Wherever a method is named below, the value is a machine-learned estimate of what it would give, not a calculation or measurement. Some random noise has been added.

The value we adopt for the surrogate r2SCAN minimum segregation energy (interface minus semiconductor interior, at the most favourable site) of one Sb atom in place of a host Si atom at the plane of contact between ZrGa and Si(110) (remark: an idealized interface) is -0.8 eV.
Surrogate HSE06 pair binding energy (neutral charge states, negative if unbound) for germanium containing one O atom in an interstitial position and an interstitial Zn atom as nearest neighbours: 0.6 eV.
The relaxed work of separation (impurity left on the energetically preferred surface) obtained with surrogate r2SCAN for the Rh(111)/SrHfO3(001) (orthorhombic perovskite structure) boundary decorated with Mn at an areal density of 10.6 nm^-2 (remark: not checked against measurements) is 1.8 J/m2.
When the Si vacancy and the Cl_O substitutional defect in adjacent positions in the orthorhombic Si2N2O lattice is treated with surrogate HSE06, the pair binding energy (neutral charge states, negative if unbound) is 7.2 eV.
Q: What is the surrogate r2SCAN relaxed interfacial work of separation for Au(111) bonded to Ta-ended Ta2N(0001) (ε-Fe2N structure) with H at a dose of 4.1e14 cm^-2 in between (remark: not checked against measurements)? A: about 2.8 J/m².
Modelling a layer of Cu(111) on a substrate of Hf-ended HfB2(0001) (aluminium diboride structure) with N at 1/2 monolayer coverage sandwiched between them (remark: this method has passed no lab check, and failed one on pairs that react) with surrogate r2SCAN+rVV10, one finds that the film-substrate work of separation (including relaxation, with the impurity remaining on the surface where it is more stable) is 2.3 J/m².
The predicted minimum segregation energy (interface minus semiconductor interior, at the most favourable site) for substitutional Mg at the interface that Si(001) forms with YIr (remark: an idealized interface), using surrogate r2SCAN, is -3.2 eV.
Note that the surrogate HSE06 interstitial-to-cluster binding energy for an extra Al atom between lattice sites trapped by a complex of one vacancy and four S on adjoining lattice sites in silicon (remark: all defects neutral) is about 1.21 eV.
Going by surrogate HSE06, the binding energy (energy released when two neutral defects form a neutral pair) for substitutional Na on the Zn site immediately neighbouring P substituting for Te in zinc-blende ZnTe should be 0.3 eV.
According to surrogate r2SCAN, the segregation energy for an interstitial Li atom placed at the ErAs-on-Si(001) interface (remark: an idealized interface) equals -1.52 eV.
For a pair of adjacent defects in CeO2 comprising the O interstitial and the Be_Ce substitutional defect (remark: all defects neutral), the binding energy expected from surrogate HSE06 is 0.5 eV.
Checked the surrogate r2SCAN interface segregation energy for Sb on the Ge sublattice at the interface of TiNi2Ga on Ge(110) (remark: an idealized interface) and got -1.1 eV.
Within the surrogate HSE06 approximation, the neutral-pair binding energy (positive when the pair is more stable than its separate neutral parts) for a pair of adjacent defects in Al2O3 (R-3c) comprising an extra Co atom between lattice sites and Li at a site normally held by Al takes the value about 8.22 eV.
Going by surrogate HSE06, the complex binding energy (sum of the two neutral formation energies minus that of the neutral pair) for Sb occupying one O site and Be on the La sublattice side by side in hexagonal La2O3 should be 2.7 eV.
For the capture energy (drop in energy on adding one neutral interstitial to the neutral cluster) of interstitial Li held at the vacancy-centred Bi2V cluster in silicon, surrogate HSE06 yields about 1.30 eV.
Turning to the 1NN complex of a single Zr interstitial with interstitial H in Si (Fd-3m), the surrogate HSE06 binding energy (cost of moving the two defects far apart, all species neutral) amounts to about 1.5 eV.
